Machine-learning estimates for materials that may not exist (not calculations)

[ML-r2SCAN+U] KLi₃FeC₆O₁₂ [C2/c, monoclinic] (remark: without LO-TO splitting): highest-frequency Γ mode without LO–TO splitting = 1729 cm^-1
[ML-r2SCAN] a-Si₀.₁₀₃B₀.₇₃₆C₀.₁₆₁:H (13 at.% H, density 2.239 g/cm³) (remark: a learned potential made the glass): zero-frequency dielectric constant = 15
[ML-r2SCAN+rVV10] K-Nb-Ga-Co compound K₂Nb₃Ga₁₂Co₉ [P-3, trigonal]: shear modulus μ = 29 GPa
[ML-r2SCAN+rVV10 with HSE06 band edges] lithium fluoride (100)/NiSi₃P₄(102) heterostructure: VBO (LiF relative to NiSi₃P₄) = -4.8 eV
[ML-r2SCAN] Nb-Au-Al compound Nb₁₂AuAl₃ [Pmmm, orthorhombic], (112) surface: surface energy per unit area = 2.3 J/m^2
[ML-r2SCAN] BeTi2N2 [Immm]: bulk elastic modulus = 224 GPa
[ML-r2SCAN] BaGe₆/Cd₂SeTe(001) Schottky contact: interface energy = -0.9 J/m^2
[ML-r2SCAN] La₂Si₂O₇ [P4₃2₁2, tetragonal]: α_V/3 at 300 K = 5 ppm/°C
[ML-r2SCAN] Mg-Cu compound MgCu₅ [C2/m, monoclinic]: α_V/3 at 300 K = 17 ppm/°C
[ML-r2SCAN, averaged at 300 K, over all directions] BaZn2Si3Ge5O19 [P-1]: avg. m_h* = 8 m0
[ML-r2SCAN+rVV10] a-Ag–Sb–Se (4 at.% Ag, 69 at.% Sb and 27 at.% Se) (remark: a learned potential made the glass): volumetric mass density = 6.0 g/cc
[ML-r2SCAN] vanadium tungsten phosphide (V₂WP) [P4₂/mmc, tetragonal], (201) surface: E_vac − E_F = 4.2 eV
[ML-HSE06 + spin-orbit coupling] Al₀.₉₃₇₅Ga₀.₀₆₂₅As₀.₅₆₂₅P₀.₄₃₇₅/AlGaAs (43.75% Al) interface, (001) orientation, at the in-plane lattice constant of GaAs (remark: this method failed a lab check): VBO (Al₀.₉₃₇₅Ga₀.₀₆₂₅As₀.₅₆₂₅P₀.₄₃₇₅ relative to Al₀.₄₃₇₅Ga₀.₅₆₂₅As) = -0.4 eV
[ML-RPBE] V-Fe-Co-Al compound VFeCoAl [F-43m, cubic], (110) surface: E_ads of OOH (RPBE) = 2.4 eV
[ML-r2SCAN with HSE06 band edges] ZrMo₂/InGaAs₂(001) Schottky contact (remark: this method failed a lab check): φ_Bn = -0.1 eV
[ML-r2SCAN] CrCo4Cu12Pt15 [P4/mmm]: ΔE_f = -0.2 eV/atom